These calculated values have been blurred a little, so none is exact

We ran approximate r2SCAN on Mn migration by the vacancy mechanism in Ir (Fm-3m) (fcc, on Ir's site, paired with a vacancy of Ir) and found that its migration energy (E_m) for three-dimensional transport is 2.37 eV.